Approximate values from a learned model for known or invented materials (not calculations)

Calculations on LiYSe2Te6 (space group P-31c) with ML-HSE06+D3 yield a magnetic moment of 0.000 μB/atom.
Calculations on Cu2NiGeTe4 (space group I-42m) with ML-r2SCAN+rVV10 yield a C33 of 82 GPa.